# Machine-learning estimates (not first-principles results)

## tetragonal BaNb4O6(100)/tetragonal Ba2OTe(001) interface
ML-r2SCAN+rVV10 results
remark: this method failed a lab check
W_sep: 0.91 J/m²

## Sc3Ge2SbTe8 (space group #8)
ML-r2SCAN+rVV10 results
remark: without LO-TO splitting
top zone-centre optical mode: 239 cm⁻¹

## Zr2Hf3Si4 (space group P21/c), (100) surface
ML-RPBE results
C adsorption energy (RPBE): 2.12 eV

## Co3Bi4Ir2O16 (space group P-3)
ML-r2SCAN+rVV10 results
estimated band gap Eg: 0.00 eV

## cubic PtAl(100) on monoclinic Y2Si2O7(110)
ML-r2SCAN+rVV10 with HSE06 band edges results
remark: this method failed a lab check
ΦBn: 2.24 eV

## CuCrMn5Ta6 (space group #67)
ML-DFT (r2SCAN) results
compression modulus: 234 GPa

## Ti3Pd5 on c-BN(110)
ML-r2SCAN with HSE06 band edges results
remark: this method failed a lab check
ΦBn: 3.09 eV

## MoHgTe2 (space group #187)
ML-r2SCAN+rVV10 results
formation energy: -0.18 eV per atom

## F-43m ZnS(110) on Fm-3m CaF2(111)
ML-r2SCAN+rVV10 with HSE06 band edges results
valence band step from CaF2 to ZnS: 4.06 eV

## TiAl(101) bonded to PbF2(110)
ML-r2SCAN+rVV10 results
remark: this method failed a lab check
W_sep: 1.49 J/m²

## BeBaSiSe4 (space group #40)
ML-DFT (r2SCAN) results
average LTC at 300 K excluding isotope scattering, from r2SCAN Boltzmann transport calculations: 2.28 W/m-K

## monolayer PdSe2 on NiAl(110)
ML-r2SCAN+rVV10 results
unrelaxed separation energy per unit area: 2.63 J/m²

## AuLa6Se5 (space group #164)
ML-r2SCAN+D4 results
estimated band gap Eg: 0.00 eV

## YB12/AlN(0001) stack
ML-r2SCAN with HSE06 band edges results
remark: this method failed a lab check
ΦBn: 2.93 eV

## amorphous SiO2/HfO2 with an oxide layer of 50% Ce and 50% Pm
ML-DFT (r2SCAN) results
remark: a learned potential made the glass; this method failed a lab check; the HfO2 is largely crystalline
threshold voltage shift: -0.506 V

## BaGeP2O8 (space group #15), (311)-oriented surface, from the bulk band edges
ML-DFT (r2SCAN) results
ionisation energy: 8.29 eV

## Hf4CeN6 (space group #63), (001)-oriented surface
ML-DFT (r2SCAN) results
work function Φ: 2.97 eV

## NiC (nickel monocarbide) (space group #63), (011)-oriented surface
ML-DFT (r2SCAN) results
work function Φ: 5.05 eV

## Sc3MnIr2Al3 (space group P-62m)
ML-DFT (r2SCAN) results
modulus of rigidity (G): 49 GPa

## GaAs (gallium monoarsenide) (space group #139), (210)-oriented surface
ML-DFT (r2SCAN) results
specific surface energy: 0.24 J/m²

## AlAs0.5625P0.4375/ZnSe0.0625Te0.9375 on InP(001)
ML-HSE06 + spin-orbit coupling results
remark: this method failed a lab check
conduction band step from AlAs0.5625P0.4375 to ZnSe0.0625Te0.9375: 0.84 eV

## Co2TbAs2 (space group #139)
ML-DFT (r2SCAN) results
remark: 4f levels left out
estimated band gap Eg: 0.00 eV

## ScCu3Te3 (space group #148), temperature: 300
ML-r2SCAN+rVV10 results
average LTC at 300 K excluding isotope scattering, from r2SCAN Boltzmann transport calculations: 1.26 W/m-K

## InGaAs (In content 93.75%)/InAlSb (In content 25%) interface (substrate: In0.9375Al0.0625As(001))
ML-HSE06 + spin-orbit coupling results
remark: this method failed a lab check
conduction band step from In0.9375Ga0.0625As to In0.25Al0.75Sb: 1.31 eV

## AgCl3 (space group R-3)
ML-hybrid DFT (HSE06) results
ε∞: 5.75

## V4TiC4 (space group #12), (110)-oriented surface
ML-DFT (r2SCAN) results
work function Φ: 3.61 eV

## V3Sr3Ge (space group #12)
ML-DFT (r2SCAN) results
plasma energy: 1.58 eV

## Na2PbF6 (sodium hexafluoroplumbate(IV)) (space group #150)
ML-hybrid DFT (HSE06) results
ε∞: 2.06

## Sr2MgO4 (space group #57)
ML-GW (G0W0 from r2SCAN) results
estimated band gap Eg: 5.88 eV

## Nb5As2Se2 (space group I-43m)
ML-DFT (r2SCAN) results
plasma energy: 2.63 eV

## V2SiSe5 (space group #1)
ML-r2SCAN+rVV10 results
estimated band gap Eg: 0.23 eV

## CdBa7O8 (space group #225), (210)-oriented surface
ML-DFT (r2SCAN) results
specific surface energy: 0.54 J/m²